Surrogate-model predictions

At the ML-predicted HSE06 level, a F atom at an interstitial site paired with interstitial Se in zinc-blende ZnSe shows a binding energy (positive if they attract) (Fermi level at the conduction band's bottom) of 0.28 eV.